Machine-learning estimates, not calculations

surrogate HSE06 gives W at a Hf site beside Li on the Hf site in ferroelectric orthorhombic HfO2 an energy released by the reaction Li_Hf(0) + W_Hf(+2) → Li_Hf–W_Hf(+2) of 0.51 eV.

ML-predicted HSE06 predicts that a nearest-neighbor pair of In replacing a Cu atom and Ga in place of one O atom in cuprite Cu2O has a neutral-state association energy of 2.14 eV.

ML-estimated HSE06 gives Ag on Si's site next to In on Si's site in c-Si a complex binding energy for total charge 0 of 1.37 eV.

surrogate HSE06 predicts that B on Si's site next to Mg on Si's site in 4H-SiC has a pair binding energy (B_Si(-1) + Mg_Si(0) → B_Si–Mg_Si(-1)) of 0.49 eV.

ML-estimated HSE06 gives the La_Zr-Na_i complex in monoclinic ZrO2 (space group P21/c) a binding energy (positive if they attract) (La_Zr(0) + Na_i(+1) → La_Zr–Na_i(+1)) of 0.22 eV.

surrogate HSE06 predicts that the Cd_Si-F_i complex in alpha-quartz SiO2 (space group P3221) has a binding energy (positive if they attract) (between neutral defects) of 1.42 eV.

ML-estimated HSE06 predicts that the In_Ga-Fe_i pair in wurtzite GaN (space group P63mc) has an energy released by the reaction In_Ga(0) + Fe_i(0) → In_Ga–Fe_i(0) of 0.1 eV.

ML-HSE06 gives an extra Cu atom between lattice sites next to Cu at an interstitial site in zinc-blende GaSb (space group F-43m) a complex binding energy, Cu_i(+1) + Cu_i(+1) + 2 e⁻ → Cu_i–Cu_i(0) of 0.04 eV.

estimated HSE06 gives the Cu_Al-In_Al complex in α-Al2O3 a binding energy (positive if they attract) (between neutral defects) of 0.23 eV.

ML-estimated HSE06 predicts that the nearest-neighbour pair of a single Se atom replacing O and Ta at a site normally held by Ga in β-Ga2O3 (space group C2/m) has a binding energy (positive if they attract) (Fermi level at the conduction band's bottom) of 0.09 eV.

surrogate HSE06 predicts that a complex of a scandium atom occupying a zinc site and a vacancy on the zinc site in crystalline InGaZnO4, with Ga and Zn ordered in rows has a binding energy (positive if they attract) (between neutral defects) of 2.42 eV.

ML-HSE06 predicts that Be on Zr's site next to interstitial F in HfZrO4 (space group Pc) (an ordered alloy) has an energy released by the reaction Be_Zr(-2) + F_i(-1) → Be_Zr–F_i(-3) of 0.23 eV.